A fitted model's guesses for materials that may not exist (not calculations).

Within ML-DFT (r2SCAN), KNaTi4O9 in P-3c1 is found to have an Eg (r2SCAN, no SOC) of 3.46 eV.

A Se self-interstitial in Li3 S1 Se3 Ta1 in R3m (in the growth that favours it most) was studied in ML-r²SCAN+rVV10 with HSE06 band edges (remark: further charges may be stable), where its E_form at the VBM (q = -1) equals 3.93 eV.

Within ML-DFT (r2SCAN), Nb5Si4 in Pnma is found to have a bulk modulus (K) of 195 GPa.

Within ML-r²SCAN+U, Cr1 Hf1 O4 in P1 is found to have a bulk modulus (K) of 208 GPa.

ordered CaTe0.25S0.75 in Cmmm was studied in ML-r²SCAN and r²SCAN+rVV10, where its ε_ion equals 6.5.

MgFe4Mo3O14F2 in P3 was studied in ML-DFT (r2SCAN), where its density equals 4.34 g/cm3.

Ba1 Mn2 N5 Nd1 in P4/mmm was studied in ML-r²SCAN+U, where its absorption cross section per unit volume of a small sphere in water from 700 to 1350 nm equals 7.41 μm²/μm³.

K1 Rb1 S2 Se1 Si1 in C2/m (at 300 K) was studied in ML-DFT (r2SCAN), where its median mean free path of heat-carrying phonons equals 6.4 nm.